Surrogate-model predictions

* 2H-MoS2 [#194], (Hf_Mo–Ni_Mo) defect complex: ML-hybrid DFT (HSE06) complex binding energy for (Hf_Mo-Ni_Mo)⁰ formed from Hf_Mo⁰ + Ni_Mo⁰ (energy released on pairing) 0.29 eV
* wurtzite GaN [P63mc], Br on N's site next to interstitial Li: ML-estimated hybrid DFT (HSE06) complex binding energy for neutral pair from neutral constituents (energy released on pairing) 0.23 eV
* BN [F4̄3m, #216], complex of a zinc atom occupying a boron lattice site and a magnesium atom occupying a boron lattice site: ML-estimated hybrid DFT (HSE06) (remark: shallow levels aren't counted) trap level E_t − E_v (+1/0) 0.22 eV
* beta-Si3N4, (In_Si–Mg_Si) defect complex: surrogate hybrid DFT (HSE06) (remark: shallow levels aren't counted) trap depth E_c − E_t (-1/-2) 4.41 eV
* diamond-cubic Ge, migration of the Pd interstitial, q=+1: ML-predicted DFT (r2SCAN) migration barrier 0.18 eV
* monoclinic HfO2 [P21/c], Zr on Hf's site next to interstitial Ni: estimated hybrid DFT (HSE06) complex binding energy for (Zr_Hf-Ni_i)⁺³ formed from Zr_Hf⁰ + Ni_i⁺³ (energy released on pairing) 0 eV
* theta-Al2O3, (Ba_Al–Fe_i) defect complex: ML-predicted hybrid DFT (HSE06) complex binding energy for (Ba_Al-Fe_i)⁰ formed from Ba_Al⁻¹ + Fe_i⁺¹ (energy released on pairing) 0.84 eV
* alpha-quartz SiO2 [#154], (As_O–C_O) defect complex: ML-estimated hybrid DFT (HSE06) (remark: shallow levels aren't counted) trap level E_t − E_v (-1/-3) 6.74 eV